Machine-learning estimates, not calculations

cubic BaNbO₃(100) on an orthorhombic Y₃Ge₅(011) substrate; estimated r2SCAN+rVV10; work of separation 2 J/m²
orthorhombic Na₂S₅(001) on an orthorhombic MoO₃(100) substrate; estimated r2SCAN+rVV10; work of separation 0.5 J/m²
CrB-type TaB(001) on a hexagonal CuS(0001) substrate; estimated r2SCAN+rVV10; work of separation 3 J/m²
hexagonal Be(0001) on an orthorhombic RuB₂(110) substrate; estimated r2SCAN+rVV10; work of separation 3.6 J/m²
hexagonal MoTe₂(0001) on an orthorhombic GeS(100) substrate; estimated r2SCAN+rVV10; work of separation 0.3 J/m²
cubic Ca(100) on an orthorhombic Cr₃C₂(001) substrate; estimated r2SCAN+rVV10; work of separation 2.1 J/m²
orthorhombic Cu₃Sn(100) on a C15 YRh₂(111) substrate; estimated r2SCAN+rVV10; work of separation 3 J/m²
orthorhombic TiGe₂(010) on an orthorhombic In₄Te₃(010) substrate; estimated r2SCAN+rVV10 (remark: this method failed a lab check: work of separation); work of separation 0.7 J/m²
Cmce CoGe2(111) on Fm-3m PtIn2(111); estimated r2SCAN+rVV10; work of separation 1.5 J/m²
P312 SrGeTeO6(11-20) on P42/mnm GeO2(100); estimated r2SCAN+rVV10; work of separation 0.9 J/m²
cubic V₃Si(100) on a tetragonal TiH₂(112) substrate; estimated r2SCAN+rVV10; work of separation 4 J/m²
hexagonal Nd(0001) on an orthorhombic Ca₃GeO(110) substrate; estimated r2SCAN+rVV10 (remark: this method failed a lab check: work of separation); work of separation 1.5 J/m²